Approximate values from a learned model for real and hypothetical materials (not simulated directly):

| Crystal | Space group | System | Theory | Remark | Result |
|---|---|---|---|---|---|
| GaP | F-43m, cubic | As<sub>P</sub>, in the growth that favours it most | ML-r²SCAN+rVV10 with HSE06 band edges | further charges may be stable | defect formation energy E^f for a mid-gap Fermi level 0.08 eV |
| RbDyS<sub>2</sub> | R-3m, rhombohedral | As<sub>S</sub>, in the growth that favours it most | ML-r²SCAN+rVV10 with HSE06 band edges | further charges may be stable | defect formation energy E^f for a mid-gap Fermi level 1.32 eV |
| AgGaTeSe | I2<sub>1</sub>2<sub>1</sub>2<sub>1</sub>, orthorhombic | Cl<sub>i</sub> | an ML model of the study of a defect (r²SCAN+rVV10, against HSE06's band edges) | further charges may be stable | defect formation energy E<sub>f</sub> (E<sub>F</sub> at midgap, most favorable chemical potentials) 1.90 eV |
| Cd2TeSe | R3m | Br on Se's site, in the growth that favours it most | ML-r²SCAN+rVV10 with HSE06 band edges | further charges may be stable | defect formation energy E^f for a mid-gap Fermi level 0.04 eV |
| BaCaY<sub>2</sub>S<sub>5</sub> | C2/m, monoclinic | Zr<sub>Y</sub>, in the growth that favours it most | ML-r²SCAN+rVV10 with HSE06 band edges | further charges may be stable | defect formation energy E^f for a mid-gap Fermi level -0.63 eV |
| y-Y<sub>2</sub>Si<sub>2</sub>O<sub>7</sub> | - | Hf<sub>Y</sub>, in the growth that favours it most | ML-r²SCAN with HSE06 band edges | further charges may be stable | defect formation energy E^f for a mid-gap Fermi level -0.39 eV |
| Sr3GeO5 | P4/ncc | P on O's site, in the growth that favours it most | ML-r²SCAN with HSE06 band edges | further charges may be stable | defect formation energy E^f for a mid-gap Fermi level 3.56 eV |
| AgGa<sub>2</sub>AsSe<sub>2</sub> | I-4m2, tetragonal | Ba<sub>Ag</sub>, in the growth that favours it most | ML-r²SCAN+rVV10 with HSE06 band edges | further charges may be stable | defect formation energy E^f for a mid-gap Fermi level 1.78 eV |
| Lu<sub>6</sub>TeO<sub>12</sub> | R-3, rhombohedral | Te<sub>Lu</sub>, in the growth that favours it most | ML-r²SCAN with HSE06 band edges | further charges may be stable | defect formation energy E^f for a mid-gap Fermi level 0.45 eV |
| BaMn<sub>2</sub>O<sub>2</sub> | I4<sub>1</sub>/amd, tetragonal | O<sub>i</sub>, in the growth that favours it most | ML-r²SCAN with HSE06 band edges | further charges may be stable | defect formation energy E^f for a mid-gap Fermi level 0.97 eV |
| YSc<sub>3</sub>O<sub>6</sub> | P2<sub>1</sub>/m, monoclinic | Bi<sub>O</sub> | an ML model of the study of a defect (r²SCAN, against HSE06's band edges) | further charges may be stable | defect formation energy E<sub>f</sub> (E<sub>F</sub> at midgap, most favorable chemical potentials) 3.59 eV |
| CeS<sub>3</sub> | P2<sub>1</sub>/m, monoclinic | V<sub>S</sub>, in the growth that favours it most | ML-r²SCAN+rVV10 with HSE06 band edges | further charges may be stable | defect formation energy E^f for a mid-gap Fermi level 0.47 eV |